Approximate values: calculated results with some random noise added.

Note that the approximate r2SCAN+rVV10 with HSE06 band edges VBO (PtSe<sub>2</sub> − WTeSe) for 1L-WTeSe/1L-PtSe<sub>2</sub> (remark: this method failed a lab check: barrier for holes) is -0.42 eV.
If approximate r2SCAN meta-GGA is used for Te migration by the vacancy mechanism in AlAs (F-43m, zinc-blende, on As's site, paired with a vacancy of As, charge +2) (remark: The guest and the vacancy have formal charges of one sign, so they may repel, and be kept together only by the definition), the resulting energy of the highest saddle point for an impurity jump is about 2.07 eV.
The approximate r2SCAN meta-GGA data give the E(solute at interface) − E(solute in bulk Si<sub>0.5</sub>Ge<sub>0.5</sub>) for interstitial chlorine at the interface of Si<sub>0.5</sub>Ge<sub>0.5</sub> grown on (111)-oriented silicon (1.95×10¹⁴ per cm²) (remark: the alloy is an ordered stand-in) as about 0.0 eV.
The value we adopt for the approximate HSE06 hybrid DFT binding energy of the complex (positive if bound) for E<sub>F</sub> = E<sub>v</sub> + E<sub>g</sub>/2 of a La dopant on a Zr site paired with a La dopant on a Zr site (La<sub>Zr</sub>–La<sub>Zr</sub>) in zircon-type ZrSiO<sub>4</sub> is -0.6 eV.
In this work, the E(solute at interface) − E(solute in bulk GaN) for the In<sub>0.25</sub>Ga<sub>0.75</sub>N/GaN(0001) heterostructure with an interfacial N atom replaced by O (0.95×10¹⁴ per cm²) at the approximate r2SCAN meta-GGA level is -0.49 eV.
[approximate r2SCAN (Ansatz, on VASP's structure)] The ΔSBH for electrons for substitutional Sn on Si site 1 of plane 4, with 4 Si nearest neighbors, in sample 14 of an amorphous Ti<sub>0.50</sub>Si<sub>0.50</sub> contact to Si is -0.14 eV.
For a vacant O site paired with a Mg dopant on a Zr site (Va<sub>O</sub>–Mg<sub>Zr</sub>) in monoclinic ZrO<sub>2</sub> (P2<sub>1</sub>/c) (remark: the host may rearrange around Mg_Zr–v_O(+2)), the approximate PBE0 binding energy of the complex (positive if bound) for Mg<sub>Zr</sub>[0] + Va<sub>O</sub>[2+] → (Mg<sub>Zr</sub>–Va<sub>O</sub>)[2+] is about 0.78 eV.
Our approximate HSE06 hybrid DFT estimate of the binding energy of the complex (positive if bound) for E<sub>F</sub> = E<sub>v</sub> + E<sub>g</sub>/2 for a H interstitial paired with a Ga dopant on an Al site (H<sub>i</sub>–Ga<sub>Al</sub>) in AlN is 0.31 eV.
Note on a H interstitial paired with a vacant Ga site (H<sub>i</sub>–Va<sub>Ga</sub>) in GaAs (remark: v_Ga–H_i can rearrange into a lower defect; v_Ga can rearrange into a lower defect): binding energy of the complex (positive if bound) for neutral pair from neutral constituents with approximate HSE06 hybrid DFT is about 3.0 eV.
Turning to Fe in Pt at 650 K, the approximate r2SCAN meta-GGA Gibbs free energy of grain boundary segregation amounts to 0.2 eV.
Question: For Rh<sub>2</sub>Si in contact with AlN(0001) (remark: this method failed its lab check), what is the electron Schottky barrier in approximate r2SCAN with HSE06 band edges? Answer: about 3.09 eV.
When an O dopant on a C site paired with a N dopant on a C site (O<sub>C</sub>–N<sub>C</sub>) in 4H-SiC (P6<sub>3</sub>mc) is treated with approximate HSE06 hybrid DFT, the metastable E(+/0) - E<sub>VBM</sub> is 2.49 eV.
If approximate HSE06 hybrid DFT is used for a Mg substitutional paired with a B substitutional (Mg<sub>C</sub>–B<sub>C</sub>) in diamond (C), the resulting E(-/2-) - E<sub>VBM</sub> is about 3.95 eV.
With approximate HSE06 hybrid DFT, the relative solute energy in bulk Si<sub>0.5</sub>Ge<sub>0.5</sub> (solute in bulk Si taken as zero) for interstitial lithium at the interface of Si<sub>0.5</sub>Ge<sub>0.5</sub> grown on (110)-oriented silicon (1.19×10¹⁴ per cm²) (remark: the alloy is an ordered stand-in) is about 0.00 eV.
Our approximate r2SCAN meta-GGA estimate of the impurity energy at the interface relative to the Si interior for S_Si at the GaP/Si(001) heterointerface (0.84×10¹⁴ per cm²) is -0.3 eV.
The activation energy for diffusion obtained with approximate r2SCAN meta-GGA for the Ag–vacancy pair moving on the Ir sublattice in Ir is about 3.8 eV.
The approximate HSE06 hybrid DFT result for the metastable E<sub>CBM</sub> - E(2+/+) of a H interstitial paired with a Ta dopant on a Hf site (H<sub>i</sub>–Ta<sub>Hf</sub>) in monoclinic HfO<sub>2</sub> (P2<sub>1</sub>/c) is about 1.15 eV.
Note on Ge replacing Ga or In at the interface of In<sub>0.5</sub>Ga<sub>0.5</sub>P grown on GaAs(001) (0.78×10¹⁴ per cm²): E(solute at interface) − E(solute in bulk In<sub>0.5</sub>Ga<sub>0.5</sub>P) with approximate r2SCAN meta-GGA is about -0.15 eV.
